Q: What does ML-DFT-HSE06 give for trigonal Na₂Ti₄O₉ (sodium tetratitanate) [P3̄c1]?
A: The electronic permittivity is 4.25.

Q: What does ML-DFT-HSE06 give for orthorhombic VNaB₂O₆ [Cmc2₁]?
A: The electronic permittivity is 3.07.

Task: estimate the ML-r2SCAN and r2SCAN+rVV10 result for tetragonal LiAcB₄H₁₆ [P4̄2m].
Answer: electronic permittivity 2.49

Q: What does ML-DFT-r2SCAN give for hexagonal Yb₄NCl₆ [P6₃mc]?
A: The electronic permittivity is 4.88.

Task: estimate the ML-DFT-HSE06 result for rhombohedral BeCl₂ (beryllium chloride) [R3̄m].
Answer: electronic permittivity 2.62

Task: estimate the ML-DFT-HSE06 result for tetragonal GaCu₂BiSe₄ [I4̄2m].
Answer: electronic permittivity 9.3

Task: estimate the ML-DFT-HSE06 result for Cd2SiSnAu4S8 [P-1].
Answer: electronic permittivity 5.86

Task: estimate the ML-DFT-r2SCAN result for orthorhombic RhSbS [Pbca].
Answer: electronic permittivity by r2SCAN 18.2

Task: estimate the ML-DFT-r2SCAN result for orthorhombic Hf₄Au₃Na₅O₁₂ [Cmcm].
Answer: electronic permittivity 4.46

Q: What does ML-DFT-r2SCAN give for MgCa2Se3 [P-31m]?
A: The electronic permittivity by r2SCAN is 5.34.

Q: What does ML-HSE06, on the structure from r2SCAN+U give for NaMnClO4 [Pnma]?
A: The electronic permittivity is 2.75.

Q: What does ML-r2SCAN+U and HSE06 give for monoclinic Ni₂Cr₅K₂P₂O₂₀ [Cc]?
A: The electronic permittivity is 3.62.

Q: What does ML-DFT-HSE06 give for orthorhombic MoSn₂CaN₄ [Pmn2₁]?
A: The electronic permittivity is 7.54.

Q: What does ML-DFT-HSE06 give for tetragonal MnMgGeO₄ [P4₁22]?
A: The electronic permittivity is 3.43.

Q: What does ML-DFT-HSE06 give for La2CuNiO5 [P21/c]?
A: The electronic permittivity is 4.88.

Task: estimate the ML-DFT-HSE06 result for tetragonal WMg₂Se₄ [I4̄2m].
Answer: electronic permittivity 5.61

Task: estimate the ML-DFT-r2SCAN result for monoclinic Cu₃Sc₃Rb₂Sb₂O₁₀ [Pm].
Answer: electronic permittivity 4.83

Task: estimate the ML-DFT-HSE06 result for orthorhombic C₃H₈MgN₂O₆ [P2₁2₁2₁].
Answer: electronic permittivity 2.27

Task: estimate the ML-DFT-r2SCAN result for Mg7Zn2As2Te6 [P-3m1].
Answer: electronic permittivity by r2SCAN 8.6

Task: estimate the ML-r2SCAN and r2SCAN+rVV10 result for orthorhombic Sr₅Se₄S [Immm].
Answer: electronic permittivity 4.65

Q: What does ML-r2SCAN+U and HSE06 give for double perovskite UNiSr₂O₆?
A: The electronic permittivity is 4.17.

Task: estimate the ML-DFT-HSE06 result for triclinic Ba₅B₂Se₂N₄ [P1̄].
Answer: electronic permittivity 4.41

Q: What does ML-r2SCAN and r2SCAN+rVV10 give for tetragonal ZnLa₂BaSe₄S [I4/mcm]?
A: The electronic permittivity is 7.00.

Q: What does ML-DFT-HSE06 give for NdTbLuAlO6 [P21]?
A: The electronic permittivity is 3.97.